Ni2Pd3 (P-3m1) / ML-r2SCAN / plasma frequency 6.0 eV
Zn4CuNi2Au2 (P4/nmm) / ML-r2SCAN / plasma frequency 6.7 eV
Y4MgAl5 (P4/mmm) / ML-r2SCAN / plasma frequency 3.5 eV
Y4Zn12Cu8Pd15 (P21) / ML-r2SCAN / plasma frequency 3.5 eV
NpIr2Al2 (I4/mmm) / ML-r2SCAN / plasma frequency 3.6 eV
BaAg2U2S7 (I4/mmm) / ML-r2SCAN+rVV10 / plasma frequency 1.2 eV
LaPd5Sn3 (Cmcm) / ML-r2SCAN / plasma frequency 3.1 eV
SrCaBeNbZn2 (Pm) / ML-r2SCAN / plasma frequency 2.9 eV
TiCo4Ga5 (P4/mmm) / ML-r2SCAN / plasma frequency 3.2 eV
MgZn2Si2 (C2/m) / ML-r2SCAN / plasma frequency 3.4 eV
Cu2Zn7Rh2 (C2/m) / ML-r2SCAN / plasma frequency 5.3 eV
Nb2AsO6 (P42/mnm) / ML-r2SCAN / plasma frequency 2.0 eV